Machine-learning estimates, not calculations

When a film of Ti2O(10-10) (P-3m1) on BeSiN2(010) (Pna2_1) is calculated with surrogate r²SCAN+rVV10 (remark: this method failed a lab check: work of separation), the interface separation energy is 3.3 J/m². When P63/mmc Ti2GaN(0001) on Cmcm Ta3N5(023) is calculated with surrogate r²SCAN+rVV10 (remark: this method failed a lab check: work of separation), the interface separation energy is 3.7 J/m². We ran surrogate r²SCAN+rVV10 on Pm-3m HoHg(110) on Fd-3m YPt2(110) and found that its interface separation energy is 3.1 J/m². We ran surrogate r²SCAN+rVV10 on a film of MoO2(100) (P4_2/mnm) on Ir(110) (Fm-3m) and found that its interface separation energy is 2.8 J/m². When a film of NdGa2(0001) (P6/mmm) on LiBr(110) (Fm-3m) is calculated with surrogate r²SCAN+rVV10 (remark: this method failed a lab check: work of separation), the interface separation energy is 0.7 J/m². We ran surrogate r²SCAN+rVV10 on a film of Nb2GaC(0001) (P6_3/mmc) on Fe3Al2Si4(001) (Cmcm) and found that its interface separation energy is 4.6 J/m². We ran surrogate r²SCAN+rVV10 on a film of PaAs(100) (Fm-3m) on ZnSe(110) (F-43m) (remark: this method failed a lab check: work of separation) and found that its interface separation energy is 0.9 J/m². We ran surrogate r²SCAN+rVV10 on a film of AgLaOS(102) (P4/nmm) on BaMoO4(001) (I4_1/a) and found that its interface separation energy is 0.7 J/m². We ran surrogate r²SCAN+rVV10 on the Cr(110)/V2C(110) (ζ-Fe2N type) interface (remark: this method has passed no lab check, and failed one on pairs that react) and found that its work of interfacial separation per unit area is 3.9 J/m². When Pbam Ru5Si3(010) on Ibam Na3AgO2(110) is calculated with surrogate r²SCAN+rVV10 (remark: this method failed a lab check: work of separation), the interface separation energy is 1.9 J/m². We ran surrogate r²SCAN+rVV10 on P4/mmm MnPt(001) on P63/mmc WS2(0001) (remark: this method failed a lab check: work of separation) and found that its interface separation energy is 1.1 J/m². When a film of ZrSi2(021) (Cmcm) on NbGe2(10-11) (P6_222) is calculated with surrogate r²SCAN+rVV10, the interface separation energy is 2.6 J/m². When a film of CuSe2(101) (Pnnm) on PdS(101) (P4_2/m) is calculated with surrogate r²SCAN+rVV10 (remark: this method failed a lab check: work of separation), the interface separation energy is 0.7 J/m². When a film of Co2B(110) (I4/mcm) on CuAl2(110) (I4/mcm) is calculated with surrogate r²SCAN+rVV10, the interface separation energy is 4 J/m². We ran surrogate r²SCAN+rVV10 on P4/mbm YB4(110) on Cmcm BaPd(010) and found that its interface separation energy is 1.9 J/m². When a film of FeNi3(100) (Pm-3m) on Cs2PbCl6(100) (Fm-3m) is calculated with surrogate r²SCAN+rVV10 (remark: this method failed a lab check: work of separation), the interface separation energy is 0.6 J/m². We ran surrogate r²SCAN+rVV10 on a film of PtSn(10-10) (P6_3/mmc) on ZrTe(10-10) (P-6m2) and found that its interface separation energy is 0.7 J/m². When the Al(001)/SiC(10−10) (4H structure) interface is calculated with surrogate r²SCAN+rVV10 (remark: this method failed its lab check), the work of interfacial separation per unit area is 3 J/m². We ran surrogate r²SCAN+rVV10 on a film of Mo2N(001) (I4_1/amd) on TaC(100) (Fm-3m) and found that its interface separation energy is 4.6 J/m². When a film of LaMg(111) (Pm-3m) on Ti3Al(0001) (P6_3/mmc) is calculated with surrogate r²SCAN+rVV10, the interface separation energy is 2.4 J/m². We ran surrogate r²SCAN+rVV10 on Pnma Sr2Sn(100) on Pcca BiGaO3(100) and found that its interface separation energy is 1.6 J/m². We ran surrogate r²SCAN+rVV10 on a film of CoSi2(110) (Fm-3m) on InP(110) (F-43m) (remark: this method failed a lab check: work of separation) and found that its interface separation energy is 1.5 J/m². We ran surrogate r²SCAN+rVV10 on a film of LaMg2(111) (Fd-3m) on Tl(10-11) (P6_3/mmc) and found that its interface separation energy is 1.7 J/m². We ran surrogate r²SCAN+rVV10 on a film of Na(110) (Im-3m) on SnSb2Te4(0001) (R-3m) (remark: this method failed a lab check: work of separation) and found that its interface separation energy is 0.9 J/m².